Estimated by a model fitted to DFT

Crystal; Space group; System; Theory; Result
α-quartz SiO2; P3221; Mg on Si's site next to Y on Si's site; estimated HSE06; binding energy Eb (positive = bound) for Mg_Si[0] + Y_Si[-1] → (Mg_Si-Y_Si)[-1] 2.32 eV
zinc-blende GaAs; No. 216; (Mg_Ga–Oᵢ) defect complex; ML-estimated HSE06; binding energy Eb (positive = bound) for Fermi energy at the conduction band edge 0.3 eV
wurtzite GaN; No. 186; (Re_Ga–Zn_Ga) defect complex; surrogate HSE06; binding energy Eb (positive = bound) for Fermi energy at the conduction band edge -0.01 eV
3C-SiC; -; complex of C-site Mn and a vanadium interstitial; surrogate HSE06; binding energy Eb (positive = bound) for Mn_C[0] + vanadiumᵢ[+1] → (Mn_C-vanadiumᵢ)[+1] 1.31 eV
β-Si3N4; P63/m; Cd on Si's site next to interstitial O; ML-HSE06; binding energy Eb (positive = bound) for Cd_Si[-1] + Oᵢ[0] → (Cd_Si-Oᵢ)[-1] 0.73 eV
wurtzite AlN; -; (Liᵢ–Naᵢ) defect complex; ML-HSE06; binding energy Eb (positive = bound) for Liᵢ[-1] + Naᵢ[+1] → (Liᵢ-Naᵢ)[0] 1.38 eV
monoclinic HfO₂; No. 14; (Se_O–Liᵢ) defect complex; estimated HSE06; binding energy Eb (positive = bound) for Se_O[+6] + Liᵢ[+1] → (Se_O-Liᵢ)[+7] -1.02 eV
ceria (CeO2); Fm-3m; Sn on Ce's site next to interstitial Ce; surrogate HSE06; binding energy Eb (positive = bound) for Sn_Ce[-1] + Ceᵢ[+1] → (Sn_Ce-Ceᵢ)[0] 1.24 eV
alpha-Al₂O₃; No. 167; (Sn_Al–Hᵢ) defect complex; ML-estimated HSE06; binding energy Eb (positive = bound) for Sn_Al[+1] + Hᵢ[+1] → (Sn_Al-Hᵢ)[+2] -0.33 eV
zinc-blende GaSb; -; (V_Ga–Feᵢ) defect complex; estimated HSE06; binding energy Eb (positive = bound) for V_Ga[-1] + Feᵢ[+1] → (V_Ga-Feᵢ)[0] 0.86 eV
zinc-blende ZnSe; No. 216; (Cᵢ–Naᵢ) defect complex; ML-predicted HSE06; binding energy Eb (positive = bound) for neutral defects 1.42 eV
cubic In₂O₃; -; (C_O–Ca_In) defect complex; surrogate HSE06; binding energy Eb (positive = bound) for C_O[+4] + Ca_In[-1] → (C_O-Ca_In)[+3] 1.85 eV
wurtzite ZnO; -; (In_Zn–P_Zn) defect complex; surrogate HSE06; binding energy Eb (positive = bound) for neutral defects -0.25 eV
anatase TiO₂; -; (Ag_Ti–Nb_Ti) defect complex; estimated HSE06; binding energy Eb (positive = bound) for Ag_Ti[+1] + Nb_Ti[+1] → (Ag_Ti-Nb_Ti)[+2] 0.03 eV
diamond (C); -; (S_C–Nᵢ) defect complex; surrogate HSE06; binding energy Eb (positive = bound) for Fermi energy at the valence band edge -0.37 eV
monoclinic ZrO₂; No. 14; (In_Zr–Sn_Zr) defect complex; ML-predicted HSE06; binding energy Eb (positive = bound) for In_Zr[-1] + Sn_Zr[-2] → (In_Zr-Sn_Zr)[-3] -0.18 eV
Cu2O; Pn-3m; W on Cu's site next to Y on Cu's site; estimated HSE06; binding energy Eb (positive = bound) for W_Cu[0] + Y_Cu[+1] → (W_Cu-Y_Cu)[+1] 0.64 eV
hexagonal La2O3; P-3m1; B on La's site next to B on La's site; surrogate HSE06; binding energy Eb (positive = bound) for neutral defects 0.51 eV
CuAu-I ordered InGaAs₂; No. 115; (Liᵢ–Oᵢ) defect complex, ordered alloy phase; ML-estimated HSE06; binding energy Eb (positive = bound) for Fermi energy at the conduction band edge 0.28 eV
diamond cubic Si; -; (Be_Si–Ga_Si) defect complex; ML-estimated HSE06; binding energy Eb (positive = bound) for Be_Si[-2] + Ga_Si[-1] → (Be_Si-Ga_Si)[-3] -1.13 eV
2H-MoS₂; -; (O_S–Cuᵢ) defect complex; surrogate HSE06; binding energy Eb (positive = bound) for O_S[0] + Cuᵢ[+1] → (O_S-Cuᵢ)[+1] 0.2 eV
zinc-blende BN; -; (I_N–V_N) defect complex; ML-estimated HSE06; binding energy Eb (positive = bound) for Fermi energy at the conduction band edge 2.9 eV
cubic BAs; F-43m; Cd on B's site next to Mg on B's site; ML-estimated HSE06; binding energy Eb (positive = bound) for Cd_B[+1] + Mg_B[-1] + h⁺ → (Cd_B-Mg_B)[+1] 0.57 eV
β-Ga₂O₃; -; (Te_O–Zn_Ga) defect complex; surrogate HSE06; binding energy Eb (positive = bound) for Fermi level at the host's own trapped hole's level 2.79 eV